Estimates, from a fitted model

Each compound, then its ML-estimated bulk modulus B [GPa]
Sr2P 36.8
LiCu4Se4 56
KHCl2 15.1
Cd3Ge6Rh2O18 128
Rb2Pd7Se6 51
PdCl4 15.7
Na11BeFe3F22 47.0
AgLa(CO3)2 [C2/c, #15] 72
Au0.1Pd0.9Te2 63
Os0.4Fe1.6B3 [P63/mmc] 280
Mn3V4BO10 157
Si0.06Ge0.94 76
Nd8Ta7S22 100
SrGdSe3 51
LiOs2 216
SmAl2B3O9 177
BaMg3ZnSe5 46.0
SrAsGa4 [Cmcm] 53
Zn4Ta2O9 152
ScMo2 172
CoH2PO5 67
SrNi2Sb1.96P0.04 62
YMnNi 84
Ce2Tb2O7 168